{"formula": "LiP7", "sg": "I41/acd", "case": "(112) surface, from the bulk band edges", "xc": "ML-HSE06", "E_vac − E_VBM [eV]": 5.67}
{"formula": "Zn3BF7S", "sg": "Cm", "case": "zinc vacancy diffusion, ion charge: 2, path: the easiest", "xc": "ML-HSE06 on a learned potential's paths", "diffusion energy barrier [eV]": 0.54}
{"formula": "DyZn2SiC", "sg": "Cmcm", "case": "(112) surface", "xc": "ML-r²SCAN", "work function φ [eV]": 3.98}
{"formula": "CuPdVP2", "sg": "P-4m2", "case": "(100) face", "xc": "ML-r²SCAN", "surface energy γ [J m-2]": 1.02}
{"formula": "1L-MoSSe (Se side down) supported on MoSi2(110)", "xc": "ML-r2SCAN+rVV10", "unrelaxed work of adhesion [J m-2]": 0.77}
{"formula": "V3Co2O10", "sg": "P-1", "case": "(10-1) face, from the bulk band edges", "xc": "ML-r2SCAN+U", "E_vac − E_VBM [eV]": 7.44}
{"formula": "Ba4Sc2GaRhO12", "sg": "C2", "xc": "ML-r²SCAN", "shear modulus [GPa]": 79}
{"formula": "C27H20F2O3", "sg": "P1", "xc": "ML-r2SCAN+rVV10", "shear modulus [GPa]": 4.59}